W₂TlO₂Cl₇ (Pmmn, orthorhombic) was studied in ML-r2SCAN+U+rVV10 shifted to the HSE06 gap, where its photon energy at which the direct absorption coefficient reaches 10 μm⁻¹ equals 3.07 eV.
Within ML-r2SCAN+rVV10 shifted to the HSE06 gap, Cs₁₃H₂I₆Cl₂F₄ (P4/mmm, tetragonal) is found to have a photon energy at which the direct absorption coefficient reaches 10 μm⁻¹ of 4.96 eV.
Sb₂RuF₁₄ (P1̄, triclinic) was studied in ML-r2SCAN+rVV10 shifted to the HSE06 gap, where its photon energy at which the direct absorption coefficient reaches 10 μm⁻¹ equals 5.42 eV.
RuAg₃F₈ (P1̄, triclinic) was studied in ML-r2SCAN shifted to the HSE06 gap, where its photon energy at which the direct absorption coefficient reaches 10 μm⁻¹ equals 1.51 eV.
Mg₂AlO₆P (C2/c, monoclinic) was studied in ML-r2SCAN shifted to the HSE06 gap, where its photon energy at which the direct absorption coefficient reaches 10 μm⁻¹ equals 8.11 eV.
MoPbRbBr₆ (P312, trigonal) was studied in ML-r2SCAN+U+rVV10 shifted to the HSE06 gap, where its photon energy at which the direct absorption coefficient reaches 10 μm⁻¹ equals 3.95 eV.
Ag2ZnSiSe4 (C2/c) was studied in ML-r2SCAN+rVV10 shifted to the HSE06 gap, where its photon energy at which the direct absorption coefficient reaches 10 μm⁻¹ equals 3.13 eV.
PdCaBaO₄ (P1̄, triclinic) was studied in ML-r2SCAN shifted to the HSE06 gap, where its photon energy at which the direct absorption coefficient reaches 10 μm⁻¹ equals 2.81 eV.
Within ML-r2SCAN shifted to the HSE06 gap, InPdRbF₆ (P4₂nm, tetragonal) is found to have a photon energy at which the direct absorption coefficient reaches 10 μm⁻¹ of 5.06 eV.
Within ML-r2SCAN+rVV10 shifted to the HSE06 gap, GeTeS (P1, triclinic) is found to have a photon energy at which the direct absorption coefficient reaches 10 μm⁻¹ of 2.06 eV.
Within ML-r2SCAN+rVV10 shifted to the HSE06 gap, ThPbCl₆ (P3̄1c, trigonal) is found to have a photon energy at which the direct absorption coefficient reaches 10 μm⁻¹ of 5.35 eV.
B₃H₅CdNO₂Te (P2₁2₁2₁, orthorhombic) was studied in ML-r2SCAN+rVV10 shifted to the HSE06 gap, where its photon energy at which the direct absorption coefficient reaches 10 μm⁻¹ equals 3.88 eV.
Within ML-r2SCAN+rVV10 shifted to the HSE06 gap, BiZnBa₂P (P2₁/m, monoclinic) is found to have a photon energy at which the direct absorption coefficient reaches 10 μm⁻¹ of 1.62 eV.
Within ML-r2SCAN+rVV10 shifted to the HSE06 gap, K8HfCd4Ge3O16 (Pmm2) is found to have a photon energy at which the direct absorption coefficient reaches 10 μm⁻¹ of 4.88 eV.
monoclinic LaPO₄ was studied in ML-r2SCAN shifted to the HSE06 gap, where its photon energy at which the direct absorption coefficient reaches 10 μm⁻¹ equals 7.79 eV.
Within ML-r2SCAN+rVV10 shifted to the HSE06 gap, Mo₂ScSe₂Te₄ (R3m, rhombohedral) is found to have a photon energy at which the direct absorption coefficient reaches 10 μm⁻¹ of 1.38 eV.
Within ML-r2SCAN+rVV10 shifted to the HSE06 gap, NaGaSi2O6 (C2/c) is found to have a photon energy at which the direct absorption coefficient reaches 10 μm⁻¹ of 7.63 eV.
Mo₃Co₂Rb₄O₁₄ (Amm2, orthorhombic) was studied in ML-r2SCAN+U shifted to the HSE06 gap, where its photon energy at which the direct absorption coefficient reaches 10 μm⁻¹ equals 4.19 eV.
ZrPb₂Ba₂O₆ (R3̄, rhombohedral) was studied in ML-r2SCAN shifted to the HSE06 gap, where its photon energy at which the direct absorption coefficient reaches 10 μm⁻¹ equals 4.11 eV.
Within ML-r2SCAN shifted to the HSE06 gap, Re₂Tl₆O₇ (P1̄, triclinic) is found to have a photon energy at which the direct absorption coefficient reaches 10 μm⁻¹ of 1.94 eV.
Within ML-r2SCAN+U shifted to the HSE06 gap, CaSnF4 (P-1) is found to have a photon energy at which the direct absorption coefficient reaches 10 μm⁻¹ of 4.95 eV.
Within ML-r2SCAN+rVV10 shifted to the HSE06 gap, VLaS₄ (P1̄, triclinic) is found to have a photon energy at which the direct absorption coefficient reaches 10 μm⁻¹ of 2.70 eV.
AgCsSiAs₂ (Cmme, orthorhombic) was studied in ML-r2SCAN+rVV10 shifted to the HSE06 gap, where its photon energy at which the direct absorption coefficient reaches 10 μm⁻¹ equals 2.29 eV.
Within ML-r2SCAN shifted to the HSE06 gap, K3(AsF6)F (C2/m) is found to have a photon energy at which the direct absorption coefficient reaches 10 μm⁻¹ of 3.86 eV.